Surrogate-model predictions for possibly hypothetical materials

Cu2Mn(PO4)2 (space group P32); ML-r²SCAN+U; incompressibility 100 GPa
RbNpSbO$_6$ (space group Imma, #74); ML-r²SCAN+rVV10; incompressibility 112 GPa
Pt$_4$Au$_5$ (space group I4/mmm, #139); ML-r²SCAN; incompressibility 202 GPa
TiNb6NiMo4Au2 (space group P4/mmm); ML-r²SCAN; incompressibility 201 GPa
Sn(SeO3)2 (space group P-3); ML-r²SCAN+rVV10; incompressibility 34.5 GPa
AgRh$_2$S$_4$ (space group Fd-3m, #227); ML-r²SCAN; incompressibility 109 GPa
TiSi$_2$Se$_6$ (space group C2/c, #15); ML-r²SCAN+rVV10; incompressibility 32.4 GPa
Sc$_3$BeZn$_3$Ga$_4$Si$_4$ (space group P-3m1, #164); ML-r²SCAN; incompressibility 88 GPa